ML-r2SCAN+rVV10 gives Mg2TeO [Pna21, no. 33] (remark: without LO-TO splitting) a highest optical phonon frequency at Γ of 541 1/cm. ML-r²SCAN gives KYBrF3 [P-1, no. 2] (remark: without LO-TO splitting) a highest optical phonon frequency at Γ of 461 1/cm. ML-r2SCAN+rVV10 gives ordered Np2Te2.5Se2.5 [P1, no. 1] (remark: without LO-TO splitting) a highest optical phonon frequency at Γ of 188 1/cm. ML-r²SCAN gives BiGaGe7O18 [P-1, no. 2] (remark: without LO-TO splitting) a highest optical phonon frequency at Γ of 842 1/cm. ML-r2SCAN+rVV10 predicts that Ba7Sr4Y14TeSe31 [P-1, no. 2] (remark: without LO-TO splitting) has a highest optical phonon frequency at Γ of 213 1/cm. ML-r²SCAN predicts that RbSc2Au3S5 [Pmn21, no. 31] (remark: without LO-TO splitting) has a highest optical phonon frequency at Γ of 393 1/cm. ML-r2SCAN+U predicts that K3MnAgF8 [Fm-3m, no. 225] (remark: without LO-TO splitting) has a highest optical phonon frequency at Γ of 579 1/cm. ML-r2SCAN+U predicts that BaSr3NiO6 [P-1] (remark: without LO-TO splitting) has a highest optical phonon frequency at Γ of 576 1/cm. ML-r²SCAN gives La19As3Rh9Se6S [P1, no. 1] (remark: without LO-TO splitting) a highest optical phonon frequency at Γ of 201 1/cm. ML-r²SCAN gives Sr2YSbO6 [P21/c, no. 14] (remark: without LO-TO splitting) a highest optical phonon frequency at Γ of 744 1/cm. ML-r²SCAN gives Ba4Zn3GeMoN8 [Cm] (remark: without LO-TO splitting) a highest optical phonon frequency at Γ of 841 1/cm. ML-r²SCAN gives SrSi2 [Pnma] (remark: without LO-TO splitting) a highest optical phonon frequency at Γ of 485 1/cm. ML-r²SCAN predicts that MgSeO4·H2O [C2/c, no. 15] (remark: without LO-TO splitting) has a highest optical phonon frequency at Γ of 3376 1/cm. ML-r²SCAN gives Ca4B6O12Se [R3m, no. 160] (remark: without LO-TO splitting) a highest optical phonon frequency at Γ of 1319 1/cm. ML-r2SCAN+rVV10 predicts that Rb2In2Sb2O [C2/m, no. 12] (remark: without LO-TO splitting) has a highest optical phonon frequency at Γ of 531 1/cm. ML-r²SCAN gives Zr6WC4 [P-6m2, no. 187] (remark: without LO-TO splitting) a highest optical phonon frequency at Γ of 582 1/cm. ML-r²SCAN predicts that YRh2Ge2 [I4/mmm, no. 139] (remark: without LO-TO splitting) has a highest optical phonon frequency at Γ of 279 1/cm. ML-r²SCAN predicts that SrCa9Al4SnN12 [P4/mmm, no. 123] (remark: without LO-TO splitting) has a highest optical phonon frequency at Γ of 838 1/cm. ML-r2SCAN+rVV10 gives NaScSe2 [Fmm2, no. 42] (remark: without LO-TO splitting) a highest optical phonon frequency at Γ of 266 1/cm. ML-r²SCAN gives GaReO5 [I-4] (remark: without LO-TO splitting) a highest optical phonon frequency at Γ of 1024 1/cm. ML-r²SCAN predicts that MnB31N32 [P-43m, no. 215] (remark: without LO-TO splitting) has a highest optical phonon frequency at Γ of 1245 1/cm. ML-r²SCAN predicts that GdYAg2Se4 [Pmn21, no. 31] (remark: without LO-TO splitting) has a highest optical phonon frequency at Γ of 206 1/cm. ML-r²SCAN predicts that K4FeTe3 [P1] (remark: without LO-TO splitting) has a highest optical phonon frequency at Γ of 201 1/cm. ML-r²SCAN predicts that Sr7Hf3GeO15 [Imma, no. 74] (remark: without LO-TO splitting) has a highest optical phonon frequency at Γ of 811 1/cm. ML-r2SCAN+U predicts that CaGaTi(CoO4)3 [Cc, no. 9] (remark: without LO-TO splitting) has a highest optical phonon frequency at Γ of 854 1/cm. ML-r²SCAN gives MnHf2 [P4/mmm] (remark: without LO-TO splitting) a highest optical phonon frequency at Γ of 208 1/cm. ML-r²SCAN predicts that Ca3TiO5 [R-3m] (remark: without LO-TO splitting) has a highest optical phonon frequency at Γ of 755 1/cm. ML-r2SCAN+rVV10 gives ZnMnAl4Se8 [P-4, no. 81] (remark: without LO-TO splitting) a highest optical phonon frequency at Γ of 392 1/cm. ML-r²SCAN gives Fe4B3 [Pnma, no. 62] (remark: without LO-TO splitting) a highest optical phonon frequency at Γ of 763 1/cm. ML-r²SCAN gives ZnGa6Au [P-1] (remark: without LO-TO splitting) a highest optical phonon frequency at Γ of 220 1/cm. ML-r²SCAN gives La6Y2AgPdRh5 [Fm-3m] (remark: without LO-TO splitting) a highest optical phonon frequency at Γ of 155 1/cm. ML-r2SCAN+D4 predicts that RhGaO3 [P21, no. 4] (remark: without LO-TO splitting) has a highest optical phonon frequency at Γ of 705 1/cm.